These calculated values have been blurred a little, so none is exact.

Q: What is the approximate r2SCAN+rVV10 with HSE06 band edges hole barrier from PdSe2 into GaSe for the GaSe/PdSe2 vdW heterojunction (remark: this method failed a lab check: barrier for holes)? A: about 0.55 eV.
Property: hole barrier from InSe into Sb2Te2Se; system: the Sb2Te2Se/InSe vdW heterojunction (remark: this method failed a lab check: barrier for holes); approximate r2SCAN+rVV10 with HSE06 band edges value: -0.50 eV.
Modelling PtTeSe on SiH (remark: this method failed a lab check: barrier for holes) with approximate r2SCAN+rVV10 with HSE06 band edges, one finds that the hole barrier from SiH into PtTeSe is about 0.23 eV.
Here the hole barrier from SnS2 into Sb2Te2Se for Sb2Te2Se on SnS2 (remark: this method failed a lab check: barrier for holes) is given by approximate r2SCAN+rVV10 with HSE06 band edges as about -2.40 eV.
